## Sc3PtB8 (space group R3m)
ML-r²SCAN results
shear modulus μ: 168 GPa